All values below are estimates from a machine-learned model of what the named method would give, not calculations or measurements. Some random noise has been added.

For the energy of segregation (dopant at the optimal interface site minus dopant in the semiconductor) for an extra N atom between lattice sites at the buried interface of PdGe (MnP type)-covered Si(001) (remark: an idealized interface), the ML-estimated r2SCAN value is -1.01 eV.
We consider a layer of Cr(110) on a substrate of Ta2C(01-12) (anti-CdI2 structure) with 5.9e14 atoms/cm² of H sandwiched between them (remark: not checked against measurements), for which the ML-estimated r2SCAN interfacial work of separation is about 3.27 J/m2.
For the defect binding energy (pair and separate parts all uncharged, positive means bound) of a defect pair in monolayer WS2 with the Co adatom next to the P_S substitutional defect, ML-estimated HSE06 yields 2.3 eV.
ML-estimated r2SCAN puts the impurity-modified work of separation for a layer of Rh(111) on a substrate of delafossite-type PtCoO2(11-20) with 10.4 Mg atoms per square nanometre sandwiched between them (remark: not checked against measurements) at 2.8 J/m2.
Method: ML-estimated r2SCAN; property: segregation energy (energy change on moving the dopant from inside the semiconductor to its most stable interface site); structure: Te substituting for Si at the boundary between Si(110) and a film of TaRh3 (remark: an idealized interface); value: -2.01 eV.
The ML-estimated r2SCAN best-site segregation energy (interface minus semiconductor interior) for Sn occupying one Si site placed at the PtTe2-on-Si(110) interface (remark: an idealized interface) is about -0.9 eV.
Question: For the W-on-N substitution and Pd occupying one N site in adjacent positions in the orthorhombic Si2N2O lattice, what is the binding energy (cost of moving the two defects far apart, all species neutral) in ML-estimated HSE06? Answer: about 1.2 eV.
If ML-estimated HSE06 is used for the Ag interstitial in the first coordination shell of Ni substituting for B in bulk hexagonal BN (remark: all defects neutral), the resulting pair binding energy is about 2.24 eV.
If ML-estimated r2SCAN is used for a film of Sn(100) on TiN(001) (rock salt structure) with C at a dose of 7.8e14 cm^-2 at the interface (remark: not checked against measurements), the resulting work of adhesion (energy per area to part the interface into relaxed surfaces, leaving the impurity where the energy is lower) is 0.57 J/m2.
Density functional theory with ML-estimated r2SCAN puts the segregation energy per atom (most stable interface position minus a position inside the semiconductor) for Ge at a site normally held by Si sitting between the NiGa film and the Si(001) surface (remark: an idealized interface) at 0.19 eV.
If you need the binding energy (energy released when two neutral defects form a neutral pair) for a pair of adjacent defects in zinc-blende ZnSe comprising a vacancy on the Zn sublattice and the Li_Zn substitutional defect, ML-estimated HSE06 gives 0.2 eV.
With the ML-estimated HSE06 functional, the trap binding energy (last interstitial only, all species neutral, positive if trapped) for the dopant-decorated vacancy BV in Si (Fd-3m) with the Cl_i defect attached works out to 4.38 eV.
With the ML-estimated r2SCAN functional, the segregation energy (minimum dopant energy over interface sites minus its energy within the semiconductor) for substitutional Sn at the boundary between Si(001) and a film of Rh (remark: an idealized interface) works out to about -0.2 eV.
The ML-estimated r2SCAN value of the interfacial work of separation (both surfaces relaxed, impurity retained by the one that binds it more strongly) for an interface holding 0.58 ML of B between Sn(100) and fluorite-type CaF2(111) (remark: not checked against measurements) is about 0.2 J/m².
For reference, the ML-estimated HSE06 pair binding energy (energy of the isolated neutral defects minus that of the neutral pair) for a pair of adjacent defects in SiGe (F-43m) comprising Cu substituting for Ge and substitutional Mn on the Ge site is 0.6 eV.
The ML-estimated r2SCAN+rVV10 number for the relaxed work of separation (cost per unit area of detaching the film, with the impurity on the more favourable face) of an interface holding Si impurities at 2.3e14 cm⁻² between Cu(001) and VSi-ended V3Si(001) (A15 structure) (remark: this method has passed no lab check, and failed one on pairs that react) is 3.4 J/m².
ML-estimated HSE06 | the As_N substitutional defect adjacent to the Cl-on-N substitution in cubic BN | complex binding energy (sum of the two neutral formation energies minus that of the neutral pair) | 0.6 eV
The ML-estimated r2SCAN number for the segregation energy per dopant atom of the Fe (bcc)/Ge(110) heterointerface hosting the Zr interstitial (remark: an idealized interface) is -2.7 eV.
